formula, method, remark, work of separation with slabs frozen at the interface geometry [J/m2]
"NiSc in contact with Al2O3, with 2 interfacial O atoms per nm²", ML-r2SCAN, a learned potential made the glass, 3.35